Estimated by a model fitted to DFT

* Mo3B2(201) [P4/mbm]/TiTc(110) [Pm-3m] junction: ML-r²SCAN+rVV10 work of separation 5.56 J/m²